Values estimated by a neural network.

With ML-r2SCAN, we obtain for Ca$_{4}$Cu(SO$_{4}$)$_{2}$(OH)$_{6}$ (P$\bar{1}$) a distance to the next valence band of its spin of 0.49 eV.

Calculations on intermetallic VCo$_{3}$Al$_{2}$ (I4/mmm) with ML-r2SCAN yield an interband ε2 (1.5 eV) of 18.

With ML-r2SCAN, we obtain for Sr$_{3}$CaMn$_{2}$O$_{5}$Bi$_{2}$ (I$\bar{4}$m2) (at 300 K) a four phonon percent of heat carrying phonons scattering of 12.

With ML-r2SCAN, we obtain for Rh$_{3}$Au$_{4}$Si$_{2}$ (rhodium gold silicide) (C2/m) a resistivity times mean free path along worst axis of 21 ×10⁻¹⁶ Ω m².

Calculations on a vanadium antisite on the Zr site in MgZrV$_{2}$O$_{8}$ (magnesium zirconium vanadium oxide) (I$\bar{4}$m2) with ML-DD-RSH-CAM (remark: further charges may be stable) yield a transition level below conduction band (+1/0) of 2.9 eV.

With ML-r2SCAN, we obtain for intermetallic Mg$_{2}$RhCu$_{3}$ (R$\bar{3}$m) a colour CIELAB (L*) of 83.

With ML-r2SCAN, we obtain for Ta$_{4}$HgC$_{2}$PS$_{2}$ (P$\bar{6}$m2) a reflectance (450 nm) of 41 %.

With ML-r2SCAN+U, we obtain for Cu$_{4}$MoWO$_{8}$ (copper molybdenum tungsten oxide) (C2/c) a lead of parallel spins over the best other order of -4 meV per magnetic atom.

With ML-r2SCAN, we obtain for SrMg$_{11}$Si$_{2}$Ni$_{2}$Ir$_{8}$ (P1) a cohesive energy with spin-orbit coupling of 4.2 eV/atom.

With ML-DD-r2SCANH with spin-orbit coupling, we obtain for Sr$_{2}$La$_{2}$MgTi$_{3}$O$_{12}$ (R3m) an excess of the least direct gap over the band gap by DD-r2SCANH of 0.01 eV.

Calculations on intermetallic V$_{4}$Cr$_{3}$Ir (C2/m) with ML-r2SCAN yield a colour CIELAB (L*) of 81.

Calculations on Sr$_{2}$PtCuB (strontium platinum copper boride) (P4/mmm) with ML-r2SCAN yield a transverse sound speed of 2.1 km/s.